Estimates, from a fitted model

# ML-estimated atomic volume Ω [Å³]; ML-estimated volume modulus [GPa]
V$_2$Ga$_3$Ni$_2$P$_8$: 15.39, 122
PrGe2Ru: 19.64, 110
CeMo$_2$: 20.2, 128
W$_3$Br$_2$O$_{10}$: 15.56, 55
H30O21Te2: 8.54, 23.3
Fe$_2$HPS$_5$: 18.59, 34.5
Ti$_7$B$_8$Ru$_3$: 10.65, 245
GeH$_3$Br: 17.41, 8.5
BiOBr$_{0.19}$I$_{0.81}$: 23.7, 38.7
GaB$_4$S$_7$: 19.04, 26.5
TlSiS$_2$: 25.0, 24.6
K$_2$Te$_3$SO$_{13}$ [P2$_1$/c, No. 14]: 14.64, 57
Mn$_3$Ag: 15.36, 75
Ti$_{3.87}$Si$_{0.13}$AlN$_3$ [P6$_3$/mmc, No. 194]: 11.33, 215
InSc$_2$Ga$_2$: 19.80, 81
NaIn$_2$P$_2$HO$_8$ [P$\bar{1}$, No. 2]: 12.09, 70
K$_4$Nd$_6$Be$_8$CrO$_{22}$: 12.65, 100
Sr$_7$V$_{44}$As$_{23}$: 16.14, 107
Y2SbO2 [I4/mmm]: 19.41, 78
SeBr$_4$F$_4$: 24.1, 9.4
RbSbH2O2: 17.62, 17.3
Pr$_{10}$Al$_5$Br$_4$: 28.3, 49.2
Ag$_3$Si$_6$Se$_7$Cl$_{13}$: 26.8, 14.2
Ba$_2$AgSn$_3$: 32.8, 39.2